A fitted model's guesses (not first-principles results).

[ML-DFT-r2SCAN] Y3Mo–HfO2 interface (remark: a learned potential made the glass; this method failed a lab check): effective work function (EWF) = 3.28 eV
[ML-DFT-r2SCAN] Nb3Ta–HfO2 interface (remark: a learned potential made the glass; this method failed a lab check): effective work function (EWF) = 3.74 eV
[ML-DFT-r2SCAN] CdZr–HfO2 interface (remark: a learned potential made the glass; this method failed a lab check): effective work function (EWF) = 3.54 eV
[ML-DFT-r2SCAN] Sb3Sr–ZrO2 interface, interfacial oxygen 4.5 nm⁻² (remark: a learned potential made the glass; this method failed a lab check): effective work function (EWF) = 4.37 eV
[ML-DFT-r2SCAN] crystalline V3MoC4–Al2O3 interface (remark: a learned potential made the glass; this method failed a lab check): effective work function (EWF) = 4.33 eV
[ML-DFT-r2SCAN] Ta3Pb on amorphous ZrO2 (remark: a learned potential made the glass; this method failed a lab check): effective work function (EWF) = 4.11 eV
[ML-DFT-r2SCAN] CoIr–HfSiO4 interface (remark: a learned potential made the glass; this method failed a lab check): effective work function (EWF) = 4.95 eV
[ML-DFT-r2SCAN] crystalline HfTaN2–Al2O3 interface (remark: a learned potential made the glass; this method failed a lab check): effective work function (EWF) = 4.61 eV
[ML-DFT-r2SCAN] Al3Cr–SiO2 interface (remark: a learned potential made the glass; this method failed a lab check): effective work function (EWF) = 3.92 eV
[ML-DFT-r2SCAN] Ir3Ni on amorphous Al2O3 (remark: a learned potential made the glass; this method failed a lab check): effective work function (EWF) = 4.89 eV
[ML-DFT-r2SCAN] crystalline MoPd–HfO2 interface (remark: a learned potential made the glass; this method failed a lab check): effective work function (EWF) = 4.36 eV
[ML-DFT-r2SCAN] Nb3Ga–SiO2 interface (remark: a learned potential made the glass; this method failed a lab check): effective work function (EWF) = 4.11 eV
[ML-DFT-r2SCAN] AlCr on amorphous Al2O3 (remark: a learned potential made the glass; this method failed a lab check): effective work function (EWF) = 3.64 eV
[ML-DFT-r2SCAN] W3Al–HfO2 interface (remark: a learned potential made the glass; this method failed a lab check): effective work function (EWF) = 3.71 eV
[ML-DFT-r2SCAN] crystalline CrTiC2–SiO2 interface (remark: a learned potential made the glass; this method failed a lab check): effective work function (EWF) = 4.37 eV
[ML-DFT-r2SCAN] crystalline Zr3TiN4–Al2O3 interface, interfacial oxygen 4.5 nm⁻² (remark: a learned potential made the glass; this method failed a lab check): effective work function (EWF) = 4.64 eV